Machine-learning estimates.

| formula | space group | functional | width of the hyperbolic region [eV] |
|---|---|---|---|
| zinc titanium nitride ZnTi4N3 | P6_3/mmc | ML-r²SCAN | 0.000 |
| Sc4Al9Co2Si3Ir4 | C2/m | ML-r²SCAN | 0.000 |
| intermetallic Ca3Pd2Pt | Cmmm | ML-r²SCAN | 0.000 |
| La8Sc16ZnAg3Sb12 | P-4m2 | ML-r²SCAN | 0.000 |
| intermetallic TaNi2Pt | I-4m2 | ML-r²SCAN | 0.000 |
| intermetallic Ta21In3Mo15Rh | Pnma | ML-r²SCAN | 0.000 |
| SrGe2GaSn | P4/nmm | ML-r²SCAN | 0.309 |
| intermetallic Sr3Zn5Sn6Pd3 | P-3m1 | ML-r²SCAN | 0.000 |
| intermetallic Y2IrGa3 | Cm | ML-r²SCAN | 0.000 |
| intermetallic NiHf2Rh9 | P4/mmm | ML-r²SCAN | 0.000 |
| intermetallic SrRhAgSn2 | P4/nmm | ML-r²SCAN | 0.000 |
| lanthanum rhodium boride La2Rh5B4 | Fmmm | ML-r²SCAN | 0.000 |
| GeBi3As4 | Amm2 | ML-r2SCAN+rVV10 | 0.081 |
| intermetallic Zr3Zn8Bi3Au4 | R-3m | ML-r²SCAN | 0.000 |
| Ga2Hf5W3 | R-3m | ML-r²SCAN | 0.000 |
| yttrium aluminum telluride Y4AlTe3 | P6_3cm | ML-r2SCAN+rVV10 | 0.000 |
| holmium cobalt germanide HoCoGe | Pnma | ML-r²SCAN | 0.000 |
| intermetallic VRh4Zn3 | R-3m | ML-r²SCAN | 0.000 |
| Hf3Mg4Zn12Ir4Pt3 | C2/c | ML-r²SCAN | 0.000 |
| Sc3Zn9GaPt | P2/c | ML-r²SCAN | 0.000 |
| intermetallic Sr2NiMg | P2_1/m | ML-r²SCAN | 0.000 |
| Hf3Zn6Fe18WC7 | P-3m1 | ML-r²SCAN | 0.000 |
| ordered Zr0.5Ti0.5Co3 | P6_3/mmc | ML-r²SCAN | 0.000 |
| Sc2NaAg | P4/mmm | ML-r²SCAN | 0.000 |
| calcium rhodium iridium telluride Ca2Rh3IrTe4 | P-4m2 | ML-r²SCAN | 0.000 |
| intermetallic Sc4AgAu3 | R-3m | ML-r²SCAN | 0.000 |
| ordered Pt2Ga0.5Al0.5 | Cmcm | ML-r²SCAN | 0.000 |
| vanadium molybdenum silicide V4MoSi3 | I4/mcm | ML-r²SCAN | 0.000 |
| silver rhodium telluride AgRhTe4 | Cmcm | ML-r2SCAN+rVV10 | 0.000 |
| intermetallic La2Ru3Ni5 | C2 | ML-r²SCAN | 0.000 |
| Y3MgSc3Se8 | P3m1 | ML-r²SCAN | 0.019 |
| ScNi2RhGa | P4/mmm | ML-r²SCAN | 0.000 |